Estimates, from a fitted model

For each compound: ML-estimated bulk modulus [GPa]; ML-estimated formation energy [eV/at.]; ML-estimated total thermal conductivity [W/(m K)]; ML-estimated volume per atom V₀ [Å³ per atom]; ML-estimated Debye temperature [kelvins]
Yb6Cu6Te15Mo2Se4 | 44.9 -0.80 0.79 26 160
Pt2B0.4Si0.6 | 235 -0.50 30.5 14.0 250
AlC0.2N0.8 | 196 -1.37 54 10.7 930
Tm2Se2.1S0.9 | 65 -2.17 2.01 25 240
Ni3Cl0.97Br0.03 | 99 -0.33 24.0 13.7 320
Sn5La | 52 -0.40 20.5 28 200
Zn2CdKF7 | 68 -2.68 2.16 13.6 340
Cs0.5Rb0.5SbMn | 21.3 -0.44 2.16 33 160